Estimates, from a fitted model

Table. ML-estimated linear thermal expansion coefficient [10⁻⁶/K].
C1 Cl1 O3 Pr1 | 16.0
AlGe2HO6 | 5.8
Ga2Si2PbO8 | 4.9
Lu3 O25 Sb1 Se3 Y6 | 8.3
Nd2Si1.96Se0.04O7 | 10.2
nickel oxide Ni2O | 12.7
niobium chromium selenide NbCrSe4 | 11.4
copper lithium sulfide CuLiS | 19.5
Co1 Eu3 H5 O8 | 11.7
Li0.73Sn0.27 intermetallic | 28.7
SrCsI3 | 38.1
Zr2CO | 8.5
lithium aluminum disulfide (LiAlS2) | 9.0
Cr2 O10 Si1 Sn1 | 9.9
strontium scandate (SrSc2O4) | 10.4
In32Te21Ir6 | 16.4
C1 Co2 S1 | 11.0
O16 Pt1 Se4 Y2 | 14.0
K2Ru3S6 | 19.8
Ho0.9Yb0.1InO3 | 8.3
rubidium phosphide (Rb3P) | 40.0
rubidium zinc cadmium antimonide Rb2ZnCdSb2 | 24.6
Ag12Sb4Se13 | 17.4
Yb0.3Sc0.7BO3 | 4.6